At the ML-HSE level, rhombohedral Na₈OBr₃Cl₃ (space group #166) shows a predicted energy band gap of 3.87 eV.
At the ML-r²SCAN level, a rhombohedral Cu₂ZnSi(0001) slab (space group #166) shows a vacuum work function of 4.47 eV.
According to ML-PBEsol+U, on the structure from r²SCAN+U, monoclinic FeTi₆SbO₁₆ (space group #10) has an electronic dielectric constant of 7.34.
At the ML-r²SCAN level, a rhombohedral Nb₈InSb(101̄4) slab (space group #146) shows an E_ads(C) from r2SCAN of 0.58 eV.
At the ML-r²SCAN+rVV10 level, orthorhombic Lu(OH)₂Cl (space group #62) (at 300 K) shows a monoisotopic lattice thermal conductivity of 5.3 W m-1 K-1.
At the ML-r²SCAN level, a monoclinic BiAlTe₃(1 0 2̄) slab (space group #11) shows a surface energy σ of 0.10 J m-2.
At the ML-r²SCAN+rVV10 level, monolayer tin selenide contacted by rhodium(111) shows an unrelaxed interfacial cleavage energy of 2.00 J m-2.
At the ML-HSE level, Se on N's site in YN (space group Fm-3m) (remark: further charges may be stable) shows a (0/+) donor level above the valence band of 1.06 eV.
At the ML-r²SCAN level, a neutral O vacancy defect in monoclinic Li₅Ni₂Fe₅O₁₂ (space group #8) (O-rich) shows a formation enthalpy of 3.88 eV.
At the ML-HSE06 with spin-orbit coupling where it matters, averaged at 300 K, over all directions level, tetragonal BeGeP₂ (space group #122) shows a HSE06 mean hole effective mass m_h* of 0.40 m_e.
According to ML-r²SCAN with HSE06 band edges, a substitutional I impurity at the S site in cubic BeS (space group #216) (in the growth that favours it most) (remark: further charges may be stable) has a defect formation energy E^f for a mid-gap Fermi level of 1.89 eV.
At the ML-r²SCAN level, orthorhombic PrPdGeSi (space group #63) shows a free-carrier plasma frequency of 4.50 eV.